Surrogate-model predictions for real and hypothetical materials (not first-principles results).

We ran ML-r²SCAN+rVV10 on C2/c BiVO4(11-1) with a Pn-3m Ag2O(110) overlayer (remark: this method failed a lab check) and found that its work of separation per unit area is 0.97 J/m^2.